Estimated by a model fitted to DFT

surrogate HSE06 gives Mn on Hf's site next to Se on O's site in monoclinic HfO2 (space group P21/c) an energy gain upon Mn_Hf(+1) + Se_O(+2) → Mn_Hf–Se_O(+3) of 1.95 eV.